Zr-Cu-Ga compound ZrCuGa in Imm2 / ML-DFT (PBEsol) / net magnetic moment μ: 0.00 Bohr magnetons per atom